crystal, space group, theory, ρλ product along the best axis [×10⁻¹⁶ Ω m²]
MnTc12Sb3, P4/mmm, ML-r2SCAN, 13